Estimates from a network trained on simulations for real and hypothetical materials:

Zr5Ni [Cm] | ML-DFT (r2SCAN) | resistivity × MFP, worst axis: 23.7 ×10⁻¹⁶ Ω m²
tetragonal Mg-Au-In compound Mg5AuIn4 [P4/mmm, #123] | ML-DFT (r2SCAN) | B/G: 3.80
triclinic Y3USe6Cl3 [P-1, #2], 300 K | ML-DFT (r2SCAN) | phonon thermal diffusivity Dph: 0.91 mm²/s
Hf2Cu/GaAs (100) interface | ML-r2SCAN with HSE06 band edges (remark: this method failed a lab check) | Schottky barrier to the valence band: 0.76 eV
trigonal InTeO3 [P-31m, #162] | ML-DFT (r2SCAN) | estimated dE_g/d ln V: 0.26 eV
tetragonal scandium palladium germanide (ScPd5Ge) [P4/mmm, #123] | ML-DFT (r2SCAN) | second-order elastic constant C66: 90.0 GPa
tetragonal thallium titanium oxide (Tl2Ti2O7) [P4_32_12, #96] | ML-DFT (r2SCAN) | e⁻ polaron eff. mass: 0.59 mₑ
monoclinic Zn2In14CuNi16Au7 [P2/m, #10] | ML-DFT (r2SCAN) | small-sphere absorption in water over the 700–1350 nm range: 5.59 μm²/μm³